Machine-learning estimates for materials that may not exist (not simulated directly).

[ML-HSE06 hybrid DFT] Na3YBi2O6 (C2/m): predicted VBM–CBM gap = 3.19 eV
[ML-r2SCAN+rVV10] Ni2PtBi6(2-1-12) (P-31m): electron work function = 4.19 eV
[ML-r2SCAN meta-GGA] CoNiCuSi (F-43m), cobalt–nickel anti-site defect pair, charge: 0: energy cost of swapping two nearby atoms = -0.08 eV
[an ML model of a dielectric-dependent hybrid with spin–orbit coupling] β-AlGaO3/β-Al1.5In0.25Ga0.25O3 on β-Al0.25Ga1.75O3(001) (remark: this method failed a lab check): ΔE_v (β-AlGaO3 relative to β-Al1.5In0.25Ga0.25O3) = 0.17 eV